Surrogate-model predictions

According to estimated HSE06, a single Pt atom replacing Si next to Mg substituting for Si in silicon has a binding energy for Mg_Si(-2) + Pt_Si(0) → Mg_Si–Pt_Si(-2) of 1.14 eV.